Estimates from a network trained on simulations (not calculations).

Task: estimate the ML-r2SCAN with HSE06 band edges result for In vacancy in InCaNbO5 (space group P21/c) (in the growth that favours it most) (remark: further charges may be stable).
Answer: formation energy for EF in the middle of the band gap 3.04 eV